Surrogate-model predictions

compound	space group	case	functional	remark	(-2/0) transition level below the conduction band [eV]
monoclinic ZrO2	-	Sn–Ba complex (Sn_{Zr}–Ba_{Zr})	estimated HSE06	shallow levels aren't counted	3.47
Si2N2O	Cmc21, No. 36	Li–F complex (Li_{i}–F_{O})	ML-HSE06	shallow levels aren't counted	0.59